# Predictions of a model fitted to DFT (not first-principles results)

With ML-r2SCAN and r2SCAN+rVV10, we obtain for C<sub>4</sub>H<sub>5</sub>LiO<sub>2</sub> in C2/c a static dielectric constant of 3.75. Calculations on Mg2TeS4 in Fdd2 with ML-r²SCAN yield a static dielectric constant of 23.8. Calculations on Sr2TaN3 in Cmc21 with ML-r²SCAN yield a static dielectric constant of 10.9. Calculations on ordered Na<sub>6</sub>SrTe<sub>0.5</sub>S<sub>3.5</sub> in P2<sub>1</sub>2<sub>1</sub>2<sub>1</sub> with ML-r²SCAN yield a static dielectric constant of 9.1. With ML-r2SCAN+U, we obtain for Zn3Mo2O8(SeO3) in Fmm2 a static dielectric constant of 12.8. With ML-r²SCAN, we obtain for Zn<sub>3</sub>CuO<sub>3</sub> in P4<sub>2</sub>/mnm a static dielectric constant of 10.6. Calculations on niobium(V) oxynitride (NbON) in P2<sub>1</sub>/c with ML-r2SCANh yield a static dielectric constant of 26.8. With ML-r2SCAN+rVV10 and HSE06, we obtain for RbCeSiS<sub>4</sub> in P2<sub>1</sub> a static dielectric constant of 9.4.